Within ML-r2SCAN, FeCo3Ni4Ir24 (P4/mmm) is found to have a G-modulus of 179 GPa.

Sc5Ge12S15 (P2/m) was studied in ML-r2SCAN, where its G-modulus equals 25.4 GPa.